Estimates for ideal, clean interfaces

{"formula": "W5Si3-type V₅Si₃(100) covered by L12 TmIn₃(100)", "xc": "ML-estimated r2SCAN+rVV10", "interfacial work of separation [J/m^2]": 3.35}
{"formula": "trigonal SrMg₂N₂(0001) covered by orthorhombic FeAl₆(001)", "xc": "ML-estimated r2SCAN+rVV10", "remark": "this method failed a lab check: work of separation", "interfacial work of separation [J/m^2]": 2.02}